Surrogate-model predictions

NbGa₃(112) (I4/mmm) on a NaRhO₂(0001) (R3̄m) substrate by ML-r2SCAN+rVV10 (remark: this method failed a lab check: work of separation) => work of separation 0.8 J/m²
C2/m NbSb2(10-1) on P4/nmm LaSF(001) by ML-r2SCAN+rVV10 (remark: this method failed a lab check: work of separation) => work of separation 0.35 J/m²
Ti₃AlC₂(0001) (P6₃/mmc) on a Hf₂Si(101) (I4/mcm) substrate by ML-r2SCAN+rVV10 => work of separation 3.69 J/m²
Pd₄S(110) (P4̄2₁c) on a Nb₅Te₄(110) (I4/m) substrate by ML-r2SCAN+rVV10 => work of separation 2.21 J/m²